formula  space group  method  predicted bandgap energy [eV]
monoclinic Ba8Gd3Nb4O24Sc  C2, monoclinic  ML-DFT-HSE06  4.39
orthorhombic CeLa7O32Sc16  Pmmn, orthorhombic  ML-DFT-HSE06  0.41
triclinic Ag8At3Cl16Cs4ScTe  P1, triclinic  ML-HSEsol  2.32
orthorhombic AlInS2Te  Cmc21, orthorhombic  ML-HSE06+D3  2.26